Estimated by a model fitted to DFT

When the complex formed by substitutional zirconium on the scandium site and substitutional strontium on the scandium site (Zr$_{\mathrm{Sc}}$–Sr$_{\mathrm{Sc}}$) in cubic Sc$_{2}$O$_{3}$ (Ia$\bar{3}$, cubic) is calculated with surrogate HSE, the pair binding energy (isolated defects minus complex) for Sr$_{\mathrm{Sc}}$ (q = +1) + Zr$_{\mathrm{Sc}}$ (q = +1) ⇌ (Sr$_{\mathrm{Sc}}$–Zr$_{\mathrm{Sc}}$) (q = +2) is -0.11 eV. When Al$_{\mathrm{i}}$ diffusion in orthorhombic Si$_{2}$N$_{2}$O (q = -1) is calculated with ML-estimated r²SCAN, the migration barrier is 1.71 eV.